{"formula": "RhGeO4", "sg": "Cmmm", "case": "(021) surface", "xc": "an ML model of the study of adsorption in HSE06 (starting from r2SCAN's structures)", "energy of adsorption of OH from the Heyd–Scuseria–Ernzerhof (HSE06) functional [eV]": 1.18}
{"formula": "Ba₃O₉Sn₂Ti", "sg": "C2", "case": "Br on the O site (Br_O), defect formation energy minimized over growth conditions", "xc": "ML-r2SCAN with HSE06 band edges", "remark": "further charges may be stable", "defect formation energy E^f for a mid-gap Fermi level [eV]": 2.40}
{"formula": "O₆PtSbSr₂(201̄)", "sg": "C2/m", "xc": "ML-r2SCAN", "VBM depth below vacuum [eV]": 4.08}
{"formula": "BaIrMg", "sg": "P3m1", "xc": "ML-r2SCAN, quasi-harmonic to first order", "mean linear thermal expansion coefficient at 300 K from r2SCAN [ppm/K]": 13.5}
{"formula": "Ag2MgSnS4", "sg": "I-4", "case": "Sn on Mg's site, in the growth that favours it most", "xc": "ML-r2SCAN+rVV10 with HSE06 band edges", "remark": "further charges may be stable", "defect formation energy E^f for a mid-gap Fermi level [eV]": 0.91}
{"formula": "a-SiAlGeZrOx (Si:Al:Ge:Zr = 52:19:17:12)", "xc": "ML-r2SCAN+rVV10", "remark": "a learned potential made the glass", "modulus of elasticity in tension [GPa]": 70}
{"formula": "AgInSTe", "sg": "P2₁", "xc": "ML-r2SCAN", "optical permittivity ε_opt": 8.1}
{"formula": "a-LaTiAlOx (La:Ti:Al = 35:33:32)", "xc": "ML-r2SCAN+rVV10", "remark": "a learned potential made the glass", "energy of formation ΔE_f [eV atom⁻¹]": -3.49}